Surrogate-model predictions for real and hypothetical materials (not first-principles results)

According to ML-r2SCAN+rVV10, amorphous Sb$_{60}$S$_{25}$As$_{15}$ (remark: a learned potential made the glass) has a gravimetric density of 5.26 g/cc.